Machine-learning estimates, not calculations

Compound & Theory & Remark & Result \\
\hline
NbIr(101) on top of Ta$_{2}$GaC(0001) & ML-predicted r2SCAN+rVV10 & - & separation work 5.22 J m⁻² \\
Im-3m K(111) on R-3m Bi2Te2S(0001) & ML-predicted r2SCAN+rVV10 & this method failed a lab check: work of separation & separation work 0.92 J m⁻² \\
V-terminated A15-structured V$_{3}$Si(001)/Ni(001) interface & ML-predicted r2SCAN+rVV10 & this method has passed no lab check, and failed one on pairs that react & ideal work of separation (W$_{sep}$) 5.02 J m⁻² \\
Fm-3m HoS(100) on Fm-3m Cu(111) & ML-predicted r2SCAN+rVV10 & - & separation work 1.73 J m⁻² \\
MgWO$_{4}$(110) on top of HfS$_{3}$(001) & ML-predicted r2SCAN+rVV10 & - & separation work 0.34 J m⁻² \\
Co$_{2}$AlSi$_{2}$(0001) on top of LaZn$_{5}$(10$\bar{1}$0) & ML-predicted r2SCAN+rVV10 & - & separation work 2.66 J m⁻² \\
NbSi$_{2}$(10$\bar{1}$0) on top of LaCuOSe(102) & ML-predicted r2SCAN+rVV10 & this method failed a lab check: work of separation & separation work 1.7 J m⁻² \\
Nb$_{2}$B$_{3}$(010) on top of Ni$_{2}$In$_{3}$(01$\bar{1}$1) & ML-predicted r2SCAN+rVV10 & - & separation work 2.99 J m⁻² \\
FeSi-structured RhSi(110)/Al(001) interface & ML-predicted r2SCAN+rVV10 & this method has passed no lab check, and failed one on pairs that react & ideal work of separation (W$_{sep}$) 2.27 J m⁻² \\
TiSi$_{2}$(010) [Cmcm] on top of Ta$_{3}$I$_{7}$(001) & ML-predicted r2SCAN+rVV10 & this method failed a lab check: work of separation & separation work 0.77 J m⁻² \\
Ti-terminated Mn5Si3-structured Ti$_{5}$Si$_{3}$(0001)/NiAl(110) interface & ML-predicted r2SCAN+rVV10 & this method has passed no lab check, and failed one on pairs that react & ideal work of separation (W$_{sep}$) 2.73 J m⁻² \\
RuB$_{2}$(110) on top of BaSrTi$_{2}$O$_{6}$(100) [perovskite (110)] & ML-predicted r2SCAN+rVV10 & this method failed a lab check: work of separation & separation work 1.94 J m⁻² \\
O-terminated delafossite-structured PdCoO$_{2}$(0001)/CuPd(110) interface & ML-predicted r2SCAN+rVV10 & this method has passed no lab check, and failed one on pairs that react & ideal work of separation (W$_{sep}$) 2.92 J m⁻² \\
NbAs$_{2}$(001) on top of HfC(100) & ML-predicted r2SCAN+rVV10 & - & separation work 2.42 J m⁻² \\
R-3m RbLuSe2(11-20) on P4mm BaTiO3(100) & ML-predicted r2SCAN+rVV10 & - & separation work 0.94 J m⁻² \\
P-3m1 ZrTe2(0001) on Pm-3m BaMoO3(100) & ML-predicted r2SCAN+rVV10 & - & separation work 0.96 J m⁻² \\
ζ-Fe2N-structured V$_{2}$C(111)/Ga(010) interface & ML-predicted r2SCAN+rVV10 & this method has passed no lab check, and failed one on pairs that react & ideal work of separation (W$_{sep}$) 3.06 J m⁻² \\
SrTl(111) on top of SrGeTeO$_{6}$(0001) & ML-predicted r2SCAN+rVV10 & this method failed a lab check: work of separation & separation work 1.61 J m⁻² \\
Mo$_{3}$Si(110) on top of tetragonal MoO$_{2}$(100) & ML-predicted r2SCAN+rVV10 & - & separation work 2.82 J m⁻² \\
P6/mmm TaB2(10-12) on P2/c YTaO4(11-1) & ML-predicted r2SCAN+rVV10 & this method failed a lab check: work of separation & separation work 1.85 J m⁻² \\
Mg(0001) on top of Si$_{3}$Ge(112) [diamond structure (110)] & ML-predicted r2SCAN+rVV10 & this method failed a lab check: work of separation & separation work 1.85 J m⁻² \\
AlAs(100) on top of InP(100) & ML-predicted r2SCAN+rVV10 & - & separation work 2.28 J m⁻² \\
ZrRh$_{3}$(111) on top of Nd(0001) & ML-predicted r2SCAN+rVV10 & - & separation work 3.44 J m⁻² \\
TiTc(100) on top of NaRhO$_{2}$(10$\bar{1}$4) & ML-predicted r2SCAN+rVV10 & this method failed a lab check: work of separation & separation work 4.48 J m⁻² \\
CuZn(110) on Ta2Si(101) (CuAl2 structure) & ML-predicted r2SCAN+rVV10 & this method has passed no lab check, and failed one on pairs that react & ideal work of separation (W$_{sep}$) 3.54 J m⁻² \\
Pm-3m ScAl3(111) on P21/c MoO2(010) & ML-predicted r2SCAN+rVV10 & - & separation work 2.75 J m⁻² \\
Pd(111) on top of NbAs(001) & ML-predicted r2SCAN+rVV10 & - & separation work 5.08 J m⁻² \\
LiPb(01$\bar{1}$2) on top of monoclinic HfO$_{2}$(10$\bar{1}$) & ML-predicted r2SCAN+rVV10 & this method failed a lab check: work of separation & separation work 1.25 J m⁻² \\
Ti$_{3}$AlN(110) on top of Cu$_{3}$TaSe$_{4}$(110) & ML-predicted r2SCAN+rVV10 & this method failed a lab check: work of separation & separation work 2.62 J m⁻² \\
Co$_{2}$MnGe(100) on top of Ru(10$\bar{1}$0) & ML-predicted r2SCAN+rVV10 & - & separation work 5.24 J m⁻² \\
Mo$_{5}$Ge$_{3}$(100) on top of BaS$_{3}$(001) & ML-predicted r2SCAN+rVV10 & this method failed a lab check: work of separation & separation work 1.7 J m⁻² \\
VRh$_{3}$(100) on top of YScO$_{3}$(001) & ML-predicted r2SCAN+rVV10 & this method failed a lab check: work of separation & separation work 2.4 J m⁻² \\